Estimates for ideal, clean interfaces

{"compound": "tetragonal CoPt(001) on a tetragonal Ta4N5(001) substrate", "method": "estimated r2SCAN+rVV10", "ideal work of separation (W_sep) [J/m²]": 3.1}
{"compound": "hexagonal LaCu2(10-11) on a cubic ZrRh3(110) substrate", "method": "estimated r2SCAN+rVV10", "ideal work of separation (W_sep) [J/m²]": 3.9}
{"compound": "cubic HoTl(100) on a tetragonal Co2B(211) substrate", "method": "estimated r2SCAN+rVV10", "ideal work of separation (W_sep) [J/m²]": 3.9}
{"compound": "orthorhombic LaRh(010) on a cubic Mg2Sn(110) substrate", "method": "estimated r2SCAN+rVV10", "remark": "this method failed a lab check: work of separation", "ideal work of separation (W_sep) [J/m²]": 1.4}
{"compound": "orthorhombic HfGeTe4(010) on a rhombohedral KTbS2(0001) substrate", "method": "estimated r2SCAN+rVV10", "ideal work of separation (W_sep) [J/m²]": 0.2}
{"compound": "C2/c Cu6Sn5(100) on Fm-3m Li2S(110)", "method": "estimated r2SCAN+rVV10", "remark": "this method failed a lab check: work of separation", "ideal work of separation (W_sep) [J/m²]": 0.6}
{"compound": "tetragonal Mo5Ge3(100) on a hexagonal MoC(11-20) substrate", "method": "estimated r2SCAN+rVV10", "ideal work of separation (W_sep) [J/m²]": 2.8}
{"compound": "α-Ti3SiC2(0001) on a cubic La(100) substrate", "method": "estimated r2SCAN+rVV10", "ideal work of separation (W_sep) [J/m²]": 3.2}